| crystal | symmetry | theory | predicted hydrostatic deformation potential of the gap (dE_g/dlnV) [eV] |
|---|---|---|---|
| Ba2ZnSbAs | Cmc21 | ML-r2SCAN+rVV10 | 0.9 |
| Mg3 O10 S1 Te2 | P21, monoclinic | ML-r²SCAN | 0.3 |
| Hg1 Se2 Zn1 | Pnma, orthorhombic | ML-r2SCAN+rVV10 | -1.5 |
| Ca2 Cu3 O5 | Cmmm, orthorhombic | ML-r²SCAN | -0.2 |
| C2 Te3 | I-42d, tetragonal | ML-r2SCAN+rVV10 | 3.5 |
| Rb2BaZn2S4 | C2/m | ML-r2SCAN+rVV10 | -1.5 |
| H18 N14 O10 S2 | P-1, triclinic | ML-r2SCAN+rVV10 | 0.0 |
| Mg3MoO6 | P21/c | ML-r²SCAN | -1.3 |
| Al3 Co2 Ta5 Te10 | Cm, monoclinic | ML-r2SCAN+rVV10 | 0.6 |
| CoSbO3 | R-3 | ML-r2SCAN+U | 3.6 |
| Ge1 O8 Ti1 Zr2 | P2, monoclinic | ML-r2SCAN+rVV10 | -3.0 |
| K3 Na1 Ni2 Rh4 Se12 | P-1, triclinic | ML-r2SCAN+rVV10 | 1.1 |
| B2 Li2 O10 Sc2 Te1 | P-1, triclinic | ML-r²SCAN | -4.6 |
| Ba1 Co2 O8 P2 | P-3, trigonal | ML-r2SCAN+U | 0.2 |
| Ba1 Cu1 H2 O6 Se1 | P21/m, monoclinic | ML-r2SCAN+rVV10 | 0.6 |
| Sr4CaMg3Mn8O24 | P63/mmc | ML-r2SCAN+U | -3.3 |